Estimated by a model fitted to DFT

Formula; Theory; Ideal work of separation (W_sep) [J m-2]
Fm-3m ZrN (100)/Pm-3m FeRh (100); surrogate r2SCAN+rVV10; 3.09